Surrogate-model predictions

4H-silicon carbide (space group P63mc), La substitutional on Si next to Cl at an interstitial site (La(Si)–Cl(i)) by surrogate HSE06 → Eb (La(Si)′ + Cl(i)′ ⇌ (La(Si)–Cl(i))′′, > 0 is attractive) 0.3 eV
rutile tin dioxide, N substitutional on O next to Mn at an interstitial site (N(O)–Mn(i)) by estimated HSE06 (remark: shallow levels aren't counted) → (+1/0) donor level above the valence band 2.6 eV